Surrogate-model predictions for possibly hypothetical materials (not first-principles results):

ML-r²SCAN+rVV10 run on RbS2Sc in P63/mmc, no. 194 finished: mean κ_lat at 300 K with no phonon–isotope scattering (r2SCAN phonon BTE) = 5.1 W/mK
ML-r²SCAN run on BeTe(110)/NbB2 interface finished: interfacial energy = 1.43 J/m²
ML-r²SCAN+rVV10 run on tetragonal TaO2(100)/hexagonal TaB2(10-11) junction (remark: this method failed a lab check) finished: work of separation per unit area = 1.63 J/m²
ML-HSE run on FHg24O31Sb7Se in P1, no. 1 finished: estimated energy gap = 1.99 eV